Estimated by a model fitted to DFT

* hexagonal lanthanum oxide, S-on-O substitution neighboring interstitial Cl: ML-predicted HSE06 (remark: shallow levels aren't counted) (7+/5+) thermodynamic transition level above the valence band edge 0.95 eV
* hafnium silicate (HfSiO4) [No. 141], Be-on-Hf substitution neighboring Si on the Hf site: estimated HSE06 (remark: shallow levels aren't counted) (2+/+) thermodynamic transition level above the valence band edge 0.32 eV
* baddeleyite (zirconia), O vacancy defect neighboring interstitial Li: estimated HSE06 (remark: shallow levels aren't counted) (+/0) thermodynamic transition level above the valence band edge 4.57 eV
* CuAu-type In0.5Ga0.5As, K-on-In substitution neighboring interstitial Cl, ordered alloy: surrogate HSE06 (remark: shallow levels aren't counted) (0/-) thermodynamic transition level above the valence band edge 0.12 eV
* alpha-alumina, interstitial Cu neighboring an O interstitial: ML-estimated HSE06 (remark: shallow levels aren't counted) (3+/2+) thermodynamic transition level above the valence band edge 0.79 eV
* monoclinic hafnium oxide [No. 14], interstitial N neighboring interstitial Na: ML-estimated HSE06 (remark: shallow levels aren't counted) (0/2-) thermodynamic transition level above the valence band edge 3.47 eV
* wurtzite AlN [P63mc], I on N's site next to Re on Al's site: ML-estimated HSE06 (remark: shallow levels aren't counted) (5+/4+) thermodynamic transition level above the valence band edge 0.02 eV
* β-Si3N4 [P63/m], Hf on Si's site next to P on Si's site: ML-predicted HSE06 (remark: shallow levels aren't counted) (-/2-) thermodynamic transition level above the valence band edge 4.86 eV
* β-gallium oxide, Ca-on-Ga substitution neighboring a Sn-on-Ga substitution: surrogate HSE06 (remark: shallow levels aren't counted) (+/0) thermodynamic transition level above the valence band edge 0.48 eV
* gallium arsenide (GaAs), Al-on-Ga substitution neighboring interstitial H: surrogate HSE06 (remark: shallow levels aren't counted) (+/-) thermodynamic transition level above the valence band edge 0.83 eV
* bixbyite indium oxide, Ca-on-In substitution neighboring a Sn-on-In substitution: estimated HSE06 (remark: shallow levels aren't counted) (+/0) thermodynamic transition level above the valence band edge 0.36 eV
* alpha-quartz silica, F-on-O substitution neighboring a P-on-O substitution: ML-predicted HSE06 (remark: shallow levels aren't counted) (2+/+) thermodynamic transition level above the valence band edge 1.61 eV
* silicon (Si), substitutional Nb atom neighboring a substitutional S atom: ML-predicted HSE06 (remark: shallow levels aren't counted) (+/0) thermodynamic transition level above the valence band edge 0.86 eV
* gallium phosphide (GaP), Ge-on-Ga substitution neighboring interstitial Cu: surrogate HSE06 (remark: shallow levels aren't counted) (2+/0) thermodynamic transition level above the valence band edge 1.44 eV
* zinc-blende Si0.5Ge0.5, interstitial Ni neighboring interstitial Ni, ordered alloy: ML-estimated HSE06 (remark: shallow levels aren't counted) (+/0) thermodynamic transition level above the valence band edge 0.07 eV
* hexagonal boron nitride, B on the N site neighboring a P-on-B substitution: estimated HSE06 (remark: shallow levels aren't counted) (-/2-) thermodynamic transition level above the valence band edge 5.13 eV
* ordered Hf0.5Zr0.5O2 [No. 7], Fe-on-Hf substitution neighboring interstitial Cr, ordered alloy: ML-predicted HSE06 (remark: shallow levels aren't counted) (+/0) thermodynamic transition level above the valence band edge 2.8 eV
* 4H-silicon carbide [No. 186], Bi-on-Si substitution neighboring interstitial H: surrogate HSE06 (remark: shallow levels aren't counted) (2+/0) thermodynamic transition level above the valence band edge 1.12 eV
* 2H-tungsten disulfide, Lu-on-W substitution neighboring a Ti-on-W substitution: ML-predicted HSE06 (remark: shallow levels aren't counted) (2-/3-) thermodynamic transition level above the valence band edge 1.3 eV
* C-type scandium oxide, Mg-on-Sc substitution neighboring interstitial Cl: ML-predicted HSE06 (remark: shallow levels aren't counted) (-/2-) thermodynamic transition level above the valence band edge 4.27 eV
* rhombohedral perovskite lanthanum aluminate, Ni-on-La substitution neighboring a Zr-on-La substitution: ML-predicted HSE06 (remark: shallow levels aren't counted) (-/2-) thermodynamic transition level above the valence band edge 4.64 eV
* anatase TiO2 [I41/amd], F on O's site next to Te on O's site: ML-estimated HSE06 (remark: shallow levels aren't counted) (5+/3+) thermodynamic transition level above the valence band edge 1.56 eV
* indium phosphide (InP), Ba-on-In substitution neighboring a Hf-on-In substitution: ML-predicted HSE06 (remark: shallow levels aren't counted) (+/0) thermodynamic transition level above the valence band edge 0.08 eV
* aluminum arsenide (AlAs), S-on-As substitution neighboring interstitial Mn: ML-estimated HSE06 (remark: shallow levels aren't counted) (+/0) thermodynamic transition level above the valence band edge 1.85 eV
* germanium (Ge), substitutional Bi atom neighboring interstitial C: ML-predicted HSE06 (remark: shallow levels aren't counted) (0/-) thermodynamic transition level above the valence band edge 0.63 eV
* zirconium silicate (ZrSiO4) [No. 141], Mg-on-Zr substitution neighboring O on the Si site: ML-predicted HSE06 (remark: shallow levels aren't counted) (2-/3-) thermodynamic transition level above the valence band edge 5.03 eV
* sinoite (disilicon dinitride oxide), Lu-on-Si substitution neighboring interstitial C: surrogate HSE06 (remark: shallow levels aren't counted) (+/0) thermodynamic transition level above the valence band edge 1.94 eV
* cubic diamond (carbon), substitutional O atom neighboring interstitial Cr: ML-HSE06 (remark: shallow levels aren't counted) (2+/+) thermodynamic transition level above the valence band edge 0.52 eV
* cubic yttrium oxide, Cu-on-Y substitution neighboring interstitial Mn: ML-HSE06 (remark: shallow levels aren't counted) (+/0) thermodynamic transition level above the valence band edge 2.5 eV